ML-r²SCAN+rVV10 predicts that Ho3GaTe3S3 (P1, no. 1) has a mean linear thermal expansion at 300 K of 10 ppm/K.
ML-r²SCAN with HSE06 band edges gives erbium arsenide/aluminum nitride (0001) (remark: this method failed a lab check; 4f levels left out) an electron barrier of 2.5 eV.
ML-r2SCAN predicts that Sc3Ti2Al3Fe8 (Im-3m, no. 229) has a formation energy of -0.1 eV per atom.
ML-r²SCAN+rVV10 gives C22H18Cl4O4 (C2/m, no. 12) a shear modulus of 6 GPa.
ML-r2SCAN predicts that BiCu3O4 (P-1, no. 2) has a mean lattice thermal conductivity with one isotope of each element at 300 K by the Boltzmann equation in r2SCAN of 5 W/(m K).
ML-r2SCAN predicts that a single iron impurity atom in aluminum has a heat of solution from its element of -0.4 eV.
ML-r2SCAN gives the (211) surface of Th6In2Ru (Fm-3m) a work function of 3.3 eV.
ML-r2SCAN predicts that a dilute Fe solute in Hf (P6/mmm) has a heat of solution from its element of 1.1 eV.
ML-PBEsol predicts that V2CdC (P63/mmc, no. 194) has a bulk modulus of 159 GPa.
ML-HSE06 gives the (100) surface of Ni3ZrO5 (P21/c) (from the bulk band edges) an ionization energy of 6.3 eV.
ML-r²SCAN+rVV10 gives glassy Zn33.3Sn5In4.1Ga3.2O54.3 (remark: a learned potential made the glass) a density of 5.9 g/cm³.
ML-r2SCAN gives Ca2Sb2Te5 (Pnma, no. 62) an electron effective mass of 0.3 electron masses.
ML-r²SCAN+rVV10 gives the (011) surface of LiSe2 (Pnnm) a work function of 5.1 eV.
ML-r2SCAN gives SrF2 (Fm-3m) a static dielectric constant of 6.5.
ML-r2SCAN predicts that Y4Mg2O (P21/m, no. 11) has a bulk modulus of 49 GPa.
ML-r2SCAN gives Fe2Si7Sn2Ge2 (Pm, no. 6) a mean lattice thermal conductivity with one isotope of each element at 300 K by the Boltzmann equation in r2SCAN of 12 W/(m K).